Estimated by a model fitted to DFT

Q: What does ML-predicted r2SCAN+rVV10 give for Pm-3m ThRh3(100) on I-42d CdGeAs2(100) (remark: this method failed a lab check: work of separation)?
A: The work per unit area to separate the interface into two free surfaces is 3.39 J/m^2.